Machine-learning estimates, not calculations

| Formula | Symmetry | Case | Method | Result |
|---|---|---|---|---|
| diamond-cubic Ge | Fd-3m | S on Ge's site next to interstitial K | ML-HSE06 hybrid DFT | binding energy (positive if they attract) (S_Ge(0) + K_i(+1) → S_Ge–K_i(+1)) 0.69 eV |
| zinc-blende GaAs | F-43m | Fe on Ga's site next to S on As's site | ML-predicted HSE06 hybrid DFT | binding energy (positive if they attract) (Fe_Ga(0) + S_As(+1) → Fe_Ga–S_As(+1)) 0.23 eV |
| C | Fd-3m | Ga on C's site next to a vacancy of C | surrogate HSE06 hybrid DFT | binding energy (positive if they attract) (Ga_C(-1) + v_C(-1) → Ga_C–v_C(-2)) 5.99 eV |
| 4H-SiC | P63mc, No. 186 | pair made of phosphorus on the carbon site and germanium on the carbon site | ML-HSE06 hybrid DFT | binding energy (positive if they attract) (Ge_C(0) + P_C(+1) → Ge_C–P_C(+1)) -0.13 eV |
| HfZrO4 | Pc, No. 7 | pair made of fluorine on the oxygen site and beryllium on the zirconium site, chemically ordered alloy | surrogate HSE06 hybrid DFT | binding energy (positive if they attract) (Be_Zr(+1) + F_O(+1) → Be_Zr–F_O(+2)) 0.53 eV |
| cubic Sc2O3 | Ia-3 | Nb on Sc's site next to Sr on Sc's site | ML-HSE06 hybrid DFT | binding energy (positive if they attract) (Nb_Sc(-1) + Sr_Sc(-1) → Nb_Sc–Sr_Sc(-2)) -0.05 eV |
| w-AlN | - | pair made of gallium on the nitrogen site and beryllium on the aluminum site | surrogate HSE06 hybrid DFT | binding energy (positive if they attract) (Be_Al(-1) + Ga_N(+2) → Be_Al–Ga_N(+1)) 2.7 eV |
| wurtzite GaN | P63mc | vacancy of N next to interstitial vanadium (V, which isn't a vacancy) | ML-predicted HSE06 hybrid DFT | binding energy (positive if they attract) (between neutral defects) 2.63 eV |
| zinc-blende InP | F-43m, No. 216 | pair made of the nickel interstitial and gallium on the phosphorus site | ML-estimated HSE06 hybrid DFT | binding energy (positive if they attract) (Fermi level at the valence band's top) 0.09 eV |
| α-quartz SiO2 | P3221, No. 154 | pair made of a vacancy on the silicon sublattice and zinc on the silicon site | ML-predicted HSE06 hybrid DFT | binding energy (positive if they attract) (Zn_Si(+1) + v_Si(0) → Zn_Si–v_Si(+1)) 2.87 eV |
| monoclinic HfO2 | P21/c | Fe on Hf's site next to S on O's site | ML-HSE06 hybrid DFT | binding energy (positive if they attract) (Fe_Hf(-1) + S_O(+2) → Fe_Hf–S_O(+1)) 1.58 eV |
| cubic In2O3 | - | pair made of a vacancy on the indium sublattice and arsenic on the indium site | ML-HSE06 hybrid DFT | binding energy (positive if they attract) (Fermi level at the conduction band's bottom) 2.12 eV |
| θ-Al2O3 | C2/m, No. 12 | pair made of the carbon interstitial and carbon on the oxygen site | ML-predicted HSE06 hybrid DFT | binding energy (positive if they attract) (C_O(0) + C_i(+1) → C_O–C_i(+1)) 3.04 eV |
| monoclinic ZrO2 | P21/c | Ge on Zr's site next to Se on O's site | ML-predicted HSE06 hybrid DFT | binding energy (positive if they attract) (Fermi level at mid-gap) 1.26 eV |
| zinc-blende ZnS | - | pair made of the copper interstitial and copper on the zinc site | estimated HSE06 hybrid DFT | binding energy (positive if they attract) (Fermi level at the conduction band's bottom) -0.02 eV |
| c-Si | - | pair made of the sodium interstitial and a substitutional arsenic impurity | ML-predicted HSE06 hybrid DFT | binding energy (positive if they attract) (between neutral defects) 0.09 eV |
| monoclinic Ga2O3 | - | pair made of an oxygen self-interstitial and antisite gallium on the oxygen sublattice | surrogate HSE06 hybrid DFT | binding energy (positive if they attract) (Ga_O(+1) + O_i(0) → Ga_O–O_i(+1)) 3.24 eV |
| InGaZnO4 | P2/m, No. 10 | pair made of antisite zinc on the gallium sublattice and hafnium on the gallium site, chemically ordered alloy | estimated HSE06 hybrid DFT | binding energy (positive if they attract) (Hf_Ga(+1) + Zn_Ga(-1) → Hf_Ga–Zn_Ga(0)) 0.51 eV |
| CaF2 | Fm-3m, No. 225 | pair made of silicon on the calcium site and carbon on the calcium site | ML-HSE06 hybrid DFT | binding energy (positive if they attract) (C_Ca(-4) + Si_Ca(-2) → C_Ca–Si_Ca(-6)) 1.37 eV |
| β-Si3N4 | P63/m | Ga on Si's site next to interstitial H | estimated HSE06 hybrid DFT | binding energy (positive if they attract) (Fermi level at the conduction band's bottom) -0.46 eV |
| 2H-MoS2 | - | pair made of titanium on the molybdenum site and tin on the molybdenum site | ML-predicted HSE06 hybrid DFT | binding energy (positive if they attract) (Sn_Mo(-1) + Ti_Mo(-2) → Sn_Mo–Ti_Mo(-3)) -0.68 eV |
| cubic BAs | - | pair made of the carbon interstitial and magnesium on the boron site | estimated HSE06 hybrid DFT | binding energy (positive if they attract) (Fermi level at mid-gap) 0.38 eV |
| B4 ZnO | - | pair made of zirconium on the zinc site and strontium on the zinc site | estimated HSE06 hybrid DFT | binding energy (positive if they attract) (between neutral defects) 0.09 eV |
| Si2N2O | Cmc21, No. 36 | pair made of the chlorine interstitial and boron on the silicon site | estimated HSE06 hybrid DFT | binding energy (positive if they attract) (between neutral defects) 3.37 eV |